Learned estimates of DFT results for materials that may not exist (not simulated directly).

We ran ML-r²SCAN+rVV10 with HSE06 band edges on I41/a ZrGeO4(103) on P-3m1 Ge2As2Te5(0001) and found that its valence offset (film less substrate) is -3.0 eV.
We ran ML-r²SCAN+rVV10 with HSE06 band edges on the Ga2O3(100) (C2/m)/ZnSe(110) (F-43m) interface and found that its valence offset (film less substrate) is -2.0 eV.
When the ScNiSb(110) (F-43m)/Cu2SiS3(010) (Cc) interface, fit 2 is calculated with ML-r²SCAN+rVV10 with HSE06 band edges, the valence offset (film less substrate) is 1.0 eV.
We ran ML-r²SCAN+rVV10 with HSE06 band edges on the MgI2(0001) (P-3m1)/BAs(111)B (F-43m) interface and found that its valence offset (film less substrate) is -1.7 eV.
We ran ML-r²SCAN+rVV10 with HSE06 band edges on Amm2 BaTiO3(100) on R-3 Y6WO12(01-12), fit 2 and found that its valence offset (film less substrate) is 0.0 eV.
When the Cu2GeSe3(010) (Cc)/BaMgF4(010) (Cmc21) interface is calculated with ML-r²SCAN+rVV10 with HSE06 band edges, the valence offset (film less substrate) is 5.6 eV.
When the Pb2ZrTiO6(110) (I4mm) [perovskite (100)]/ZnSnP2(100) (I-42d) interface is calculated with ML-r²SCAN+rVV10 with HSE06 band edges, the valence offset (film less substrate) is -0.5 eV.
When the MgO2H2(0001) (P-3m1)/Cu3TaSe4(110) (P-43m) interface is calculated with ML-r²SCAN+rVV10 with HSE06 band edges, the valence offset (film less substrate) is -2.3 eV.